Estimates, from a fitted model

Columns: ML-estimated ΔH_f [eV per atom]; ML-estimated highest phonon frequency [meV]; ML-estimated volume per atom [Å³/atom]; ML-estimated shear modulus [GPa]
Cs2Na3ReCl9 = -1.78, 40.1, 28, 7.3
PdFe₇ = -0.01, 38.6, 12.6, 67
monoclinic Sr₂GeO₄ [P2₁/c, #14] = -2.87, 99.3, 15.0, 43.2
CdCe₂N₃ = -1.31, 66.2, 15.3, 65
Mg₉EuBa₆H₃₂ = -0.47, 184, 12.9, 27.4
PbZn₂ = 0.09, 17.2, 22, 17.2
Ru₂ZrGe = -0.70, 27.9, 14.9, 113
Pb₂Co₂MgF₁₂ = -2.47, 74.3, 13.7, 24.4